# Approximate values from a learned model for materials that may not exist (not simulated directly)

## Na2WSiO6 (I41/acd, tetragonal)
ML-r²SCAN results
hole effective mass: 4.2 m_0

## Ba2TaN3 (Cmce, orthorhombic)
ML-r²SCAN results
hole effective mass: 2.14 m_0